{"compound": "DyAlGe", "space_group": "Cmcm", "method": "ML-r2SCAN", "αV/3 at 300 K [×10⁻⁶ K⁻¹]": 11.9}
{"compound": "Nd2Ta2O7Br2", "space_group": "C2/m", "system": "(11-1) surface", "method": "ML-r2SCAN", "surface energy σ [J/m²]": 0.69}
{"compound": "ordered KBa0.5Ca0.5Ta2O6", "space_group": "P4/mmm", "method": "ML-HSE06", "estimated bandgap energy [eV]": 0.00}
{"compound": "TiRu(110)/iron diphosphide (010)", "method": "ML-r2SCAN+rVV10 with HSE06 band edges", "remark": "this method failed a lab check", "Schottky barrier height for electrons [eV]": 0.31}
{"compound": "magnesium bromide (0001) on rhombohedral alumina(01-12)", "method": "ML-r2SCAN+rVV10 with HSE06 band edges", "ΔEv (film relative to the substrate) [eV]": 0.08}
{"compound": "Cu", "space_group": "Fm-3m", "system": "dilute Sr solute", "method": "ML-r2SCAN", "solution energy relative to the elemental solute [eV]": 2.96}
{"compound": "Ni3SnGe2", "space_group": "Immm", "method": "ML-r2SCAN", "E_form [eV per atom]": -0.20}
{"compound": "interface between erbium monosilicide and 4H-SiC(0001)", "method": "ML-r2SCAN with HSE06 band edges", "remark": "this method failed a lab check; 4f levels left out", "Schottky barrier height for electrons [eV]": 1.11}
{"compound": "Sn5Te8", "space_group": "C2/m", "system": "(11-4)-oriented surface", "method": "ML-r2SCAN+rVV10", "vacuum work function [eV]": 4.88}
{"compound": "Nb5Re2Ag6", "space_group": "P-3m1", "method": "ML-r2SCAN", "modulus of elasticity in shear [GPa]": 49}
{"compound": "Sr3Mn2TaO9", "space_group": "P4/mmm", "method": "ML-r2SCAN", "modulus of elasticity in shear [GPa]": 107}
{"compound": "MgZn2O3", "space_group": "Imm2", "system": "Cr on Zn's site", "method": "ML-r2SCAN with HSE06 band edges", "remark": "further charges may be stable", "(+/0) donor level above the valence band [eV]": 2.81}
{"compound": "interface between pentatantalum trisilicide and H-terminated diamond(001)", "method": "ML-r2SCAN with HSE06 band edges", "remark": "this method failed a lab check", "Schottky barrier height for electrons [eV]": 4.91}
{"compound": "monolayer molybdenum ditelluride in contact with molybdenum(111)", "method": "ML-r2SCAN+rVV10 with HSE06 band edges", "remark": "this method failed a lab check", "Schottky barrier height for electrons [eV]": 0.63}
{"compound": "LaIr5 on AlP(110)", "method": "ML-r2SCAN", "interface energy per unit area [J/m²]": -0.43}
{"compound": "Pb2VO4", "space_group": "P-1", "method": "ML-r2SCAN, quasi-harmonic to first order", "average linear CTE at 300 K (r2SCAN) [×10⁻⁶ K⁻¹]": 11.6}